Machine-learning estimates, not calculations

Q: What does ML-estimated HSE06 hybrid DFT give for the Fe-Li pair (Fe_Hf–Li_i) in baddeleyite-type hafnia?
A: The complex binding energy for (Fe_Hf–Li_i)^+ from Fe_Hf^0 + Li_i^+ (isolated defects minus complex) is 0.39 eV.

Task: estimate the ML-estimated HSE06 hybrid DFT result for Si on O's site next to Y on Ga's site in β-Ga2O3 (C2/m) (remark: shallow levels aren't counted).
Answer: transition level (2+/4+) above Ev 2.13 eV

Q: What does surrogate HSE06 hybrid DFT give for vacancy-mediated In diffusion on the Si sublattice in 4H-silicon carbide (P63mc) (charge state -1)?
A: The migration barrier is 5.35 eV.